These notes report only estimates from a machine-learned model of what the named methods would give, not calculations or measurements. Some random noise has been added.

ML-predicted r2SCAN meta-GGA | Co (0001) on TiC (110) with aluminum at a coverage of 2/3 ML trapped beneath the film (remark: not checked against measurements) | work of separation (relaxed, with the impurity staying on whichever surface gives the lower energy) | about 3.61 J m-2
For a single hydrogen interstitial at the interface of Si (111) with an overlayer of Y (remark: an idealized interface), the segregation energy per atom (most stable interface position minus a position inside the semiconductor) at the ML-predicted r2SCAN meta-GGA level of theory is about -1.2 eV.
As for a Cu atom occupying a Ge lattice site paired with a F atom occupying a Si lattice site in zinc-blende SiGe (F4̄3m, no. 216, ordered alloy), the complex binding energy (positive means attraction) for neutral defects with ML-predicted HSE06 hybrid DFT comes out at about 1.8 eV.
We report the ML-predicted HSE06 hybrid DFT pairing energy for neutral defects (positive = bound) for P on O's site next to interstitial Co in InGaZnO4 (P2/m, an ordered alloy) as 2.0 eV.
At the ML-predicted HSE06 hybrid DFT level, the capture energy (drop in energy on adding one neutral interstitial to the neutral cluster) for the B_i defect held at a vacant site bordered by one N in substitutional positions in diamond-cubic Ge (Fd-3m) is about 4.6 eV.
The ML-predicted HSE06 hybrid DFT value of the pair binding energy (positive = bound) for neutral defects for the O-Hf pair (O_{i}–Hf_{i}) in zinc-blende gallium monophosphide is about 1.6 eV.
The ML-predicted r²SCAN+rVV10 prediction for the relaxed work of separation of the Al (111)/TaB (101) stack with 9.3 atoms/nm² of oxygen between the layers (remark: this method has passed no lab check, and failed one on pairs that react) is 1.5 J m-2.
Question: For Ga (010)/NiSi2 (110) with sulfur impurities at 5.9e14 cm⁻² between film and substrate (remark: not checked against measurements), what is the relaxed work of separation (cost per unit area of detaching the film, with the impurity on the more favourable face) in ML-predicted r2SCAN meta-GGA? Answer: about 0.53 J m-2.
Going by ML-predicted r2SCAN meta-GGA, the segregation energy (dopant energy at the best interface site minus that inside the semiconductor) for interstitial silver at the boundary between Ge (111) and a film of Y (hcp) (remark: an idealized interface) should be about -2.3 eV.
As for Co (0001) in contact with Al-terminated Ti2AlN (0001) across an interface containing 5.8 atoms/nm² of nitrogen (remark: this method has passed no lab check, and failed one on pairs that react), the separation energy per unit area (after relaxation, impurity kept on the side that minimizes the energy) with ML-predicted r²SCAN+rVV10 comes out at 2.9 J m-2.
The ML-predicted r2SCAN meta-GGA value of the work of separation after relaxation for Ag (001) in contact with rock salt-structured TaN (110) across an interface containing 11.0 boron atoms per square nanometre (remark: not checked against measurements) is 1.8 J m-2.
